* diamond(110) covered by Zr5Si3: ML-r2SCAN interface energy 3.69 J/m²
* ZnSe(110) covered by VB: ML-r2SCAN interface energy 2.24 J/m²
* Ir2Si on SiGe(110): ML-r2SCAN interface energy 0.08 J/m²
* ZrBi on In2AsP(001): ML-r2SCAN interface energy -0.13 J/m²
* AlGaSb2(001) covered by TaB2: ML-r2SCAN interface energy 1.31 J/m²
* α-Ga2O3(0001) covered by Mo2C: ML-r2SCAN interface energy 1.26 J/m²
* AlGaSb2(001) covered by TiC: ML-r2SCAN interface energy 1.13 J/m²
* Si(001) covered by W5Si3, with Au segregation: ML-r2SCAN interface energy 1.42 J/m²
* ZnO(10-10) covered by HfZn2: ML-r2SCAN interface energy -0.77 J/m²
* α-Ga2O3(0001) covered by Ag: ML-r2SCAN interface energy 1.52 J/m²
* ZnS(110) covered by Bi: ML-r2SCAN interface energy 0.71 J/m²
* BeTe(110) covered by HfNi2Ga: ML-r2SCAN interface energy 0.58 J/m²
* Tl on β-Ga2O3(100): ML-r2SCAN interface energy 0.87 J/m²
* ScRu on Si(001), with segregated Cl: ML-r2SCAN interface energy -0.77 J/m²
* GaN(0001) covered by TaB2: ML-r2SCAN interface energy -0.04 J/m²
* diamond(001) covered by VPd2: ML-r2SCAN interface energy 3.89 J/m²
* SiGe(110) covered by Rh2Ge: ML-r2SCAN interface energy -0.23 J/m²
* CdSe(10-10) covered by ScAg: ML-r2SCAN interface energy -1.31 J/m²
* VN on SiGe(001): ML-r2SCAN interface energy 0.92 J/m²
* CdSe(10-10) covered by TaAl3: ML-r2SCAN interface energy 0.98 J/m²
* InAlAs2(001) covered by PtBi2: ML-r2SCAN interface energy 0.79 J/m²
* ZnS(001) covered by ZrRh3: ML-r2SCAN interface energy 0.27 J/m²
* GaN(0001) covered by EuSi2: ML-r2SCAN interface energy 0.80 J/m²
* TaAl3 on BeTe(110): ML-r2SCAN interface energy 1.35 J/m²